Machine-learning estimates for materials that may not exist:

With ML-r²SCAN+rVV10, we obtain for Zn₄Na₇KCs₄Br₂₀ [P2₁] a cohesive energy Ec of 2.94 eV atom⁻¹. Calculations on a missing Ce atom in MnCe₂Se₄ [Pc] (growth conditions giving the lowest defect formation energy) with ML-r²SCAN+rVV10 with HSE06 band edges (remark: further charges may be stable) yield a formation energy E_f of the defect with charge +1 for a Fermi level at the top of the valence band of 1.46 eV. Calculations on RbCu2Mg2V3O12 [C2/c] with ML-r2SCAN meta-GGA yield a hole eff. mass (c direction) of 10.9 m₀. Calculations on V2CoIr9 [P4/mmm] with ML-r2SCAN meta-GGA yield a N(EF) of 0.689 per eV per atom. With ML-r²SCAN and r²SCAN+rVV10, we obtain for Ba₃TeSe₂ [P3̄m1] a normal-incidence reflectance below the band gap of 0.146. With ML-r2SCAN meta-GGA, we obtain for PtNiHfSc [F4̄3m] a N(EF) of 0.74 per eV per atom. With ML-r²SCAN+rVV10 shifted to the HSE06 gap, we obtain for Ga₂MgS₄ [I4̄] a photon energy at which the direct absorption coefficient reaches 10 μm⁻¹ of 4.57 eV. With ML-r²SCAN+U, we obtain for MoCoAlO₆ [P312] a max. longitudinal piezo voltage constant g of 10 mV m/N. With ML-r²SCAN+rVV10, we obtain for In₃P₂ [Cm] an interband contribution to ε2 at 1.5 eV of 12.8. With ML-r2SCAN meta-GGA, we obtain for pyrochlore Ru₂Eu₂O₇ an elastic stiffness C11 of 304 GPa. Calculations on Be₃ZnKF₉ [P6̄c2] with ML-r2SCAN meta-GGA yield a mean phonon frequency of 380 1/cm. Calculations on PtAg₂O₃ [Fddd] with ML-r2SCAN meta-GGA yield an elastic stiffness C12 of 104 GPa.